Machine-learning estimates, not calculations

surrogate HSE06 gives Be substituting for Ga complexed with Nb substituting for Ga in α-gallium mononitride a pairing energy (Be_Ga[-] + Nb_Ga[+] ⇌ (Be_Ga–Nb_Ga)[0], > 0 is attractive) of 0.66 eV.